Machine-learning estimates, not calculations

MgS(100) with a Fe2B(101) overlayer / ML-r2SCAN+rVV10 (remark: this method failed a lab check: work of separation) / work per unit area to separate the interface into two free surfaces 0.8 J/m²
MgAl2O4(100) with an InGaAs2(001) [zincblende (100)] overlayer / ML-r2SCAN+rVV10 / work per unit area to separate the interface into two free surfaces 1.32 J/m²
Fm-3m LuS(100) on P63/mmc Nd(0001) / ML-r2SCAN+rVV10 / work per unit area to separate the interface into two free surfaces 1.38 J/m²
Cmcm CrB(010) on P63mc BeO(10-10) / ML-r2SCAN+rVV10 (remark: this method failed a lab check: work of separation) / work per unit area to separate the interface into two free surfaces 1.31 J/m²
NiSi(011) with a NbP(001) overlayer / ML-r2SCAN+rVV10 / work per unit area to separate the interface into two free surfaces 4.04 J/m²
CuGaSe2(110) with a TaP(001) overlayer / ML-r2SCAN+rVV10 (remark: this method failed a lab check: work of separation) / work per unit area to separate the interface into two free surfaces 2.89 J/m²
Zr5Te4(100) with a SrRuO3(100) overlayer / ML-r2SCAN+rVV10 / work per unit area to separate the interface into two free surfaces 2 J/m²
Fd-3m Ti2C(100) on P4/nmm Bi2OS2(001) / ML-r2SCAN+rVV10 (remark: this method failed a lab check: work of separation) / work per unit area to separate the interface into two free surfaces 2.48 J/m²